Estimated by a model fitted to DFT

Ti5Al2C3(0001) (R-3m) on an InSe(0001) (R3m) substrate by ML-r2SCAN+rVV10 (remark: this method failed a lab check: work of separation) -> interface separation energy 2.38 J/m^2
Fm-3m Ni(100) on I4/mcm TiSb2(110) by ML-r2SCAN+rVV10 -> interface separation energy 3.35 J/m^2
RhTe(10-10) (P6_3/mmc) on a Ti3AlC(100) (Pm-3m) substrate by ML-r2SCAN+rVV10 -> interface separation energy 2.46 J/m^2
BeTe(110) (F-43m) on a SmSI(0001) (R-3m) substrate by ML-r2SCAN+rVV10 -> interface separation energy 0.17 J/m^2
Co2FeAl(100) (Fm-3m) on an Yb(100) (Fm-3m) substrate by ML-r2SCAN+rVV10 -> interface separation energy 2.37 J/m^2
P63/mmc V2AlC(10-10) on P63/mmc Ti2AlN(10-10) by ML-r2SCAN+rVV10 -> interface separation energy 4.5 J/m^2
Fm-3m YB12(111) on P42/mnm MnO2(101) by ML-r2SCAN+rVV10 (remark: this method failed a lab check: work of separation) -> interface separation energy 3.5 J/m^2
ThRh3(100) (Pm-3m) on an Y2C3(100) (I-43d) substrate by ML-r2SCAN+rVV10 -> interface separation energy 3.9 J/m^2
Fm-3m ThGe(100) on Pm-3m TiRu(110) by ML-r2SCAN+rVV10 -> interface separation energy 3.15 J/m^2
FePt(001) (P4/mmm) on an Al(110) (Fm-3m) substrate by ML-r2SCAN+rVV10 -> interface separation energy 4.87 J/m^2
NiSi(011) (Pnma) on a Fe(110) (Im-3m) substrate by ML-r2SCAN+rVV10 -> interface separation energy 3.9 J/m^2
IrSi(011) (Pnma) on an Y2BiO2(001) (I4/mmm) substrate by ML-r2SCAN+rVV10 -> interface separation energy 2.83 J/m^2